Provenance: each value below was estimated by a machine-learned model emulating the named method, and none was calculated or measured. Some random noise has been added.

The short answer is that the ML-predicted DFT-HSE06 total neutral-cluster binding energy for the Be2InV cluster in α-Ge is 2.36 eV.
We consider interstitial Ag next to interstitial B in zinc-blende SiGe (F-43m, an ordered alloy), for which the ML-predicted DFT-HSE06 complex binding energy (neutral defects, energy cost of separating the pair) is 1.32 eV.
The neutral-interstitial binding energy that ML-predicted DFT-HSE06 assigns to the complex formed when Hf at an interstitial site joins a complex of one vacancy and three Sn on adjoining lattice sites in diamond cubic Si is 2.35 eV.
For Al at an interstitial site held at a complex of one vacancy and one Se on adjoining lattice sites in diamond cubic Si (Fd-3m) (remark: all defects neutral), the stepwise interstitial binding energy at the ML-predicted DFT-HSE06 level of theory is about 5.27 eV.
[ML-predicted DFT-HSE06] The E_bind (positive = bound) for neutral defects for a manganese interstitial paired with a copper interstitial in zinc blende Si0.5Ge0.5 (an ordered alloy) is 1.0 eV.
The ML-predicted DFT-HSE06 result for the total binding energy (neutral cluster relative to all its separate neutral parts, positive if bound) of a single Sb3AsV defect in diamond-cubic Ge (Fd-3m) is 5.8 eV.
With exchange and correlation described by ML-predicted DFT-HSE06, the E_bind (positive if bound) for neutral defects for an In–Mn defect pair (In_{Ge}–Mn_{i}) in diamond-cubic germanium (Fd-3m) is about 1.5 eV.
What does ML-predicted DFT-HSE06 give for the interstitial-to-cluster binding energy of interstitial Zr bound to a monovacancy with two As substituted in its first shell in diamond cubic Si (Fd-3m) (remark: all defects neutral)? 3.0 eV.
The ML-predicted DFT-HSE06 result for the binding energy (positive if they attract) (between neutral defects) of Y on Ge's site next to interstitial Pt in diamond-cubic Ge (Fd-3m) is 2.8 eV.
